Estimates from a network trained on simulations:

Calculations on As2MgY (space group Pnma) with ML-r2SCAN yield a real permittivity ε′ at 633 nm of 7.

With ML-r2SCAN, we obtain for PdPtZn2 (space group C2/m) a real permittivity ε′ at 633 nm of -7.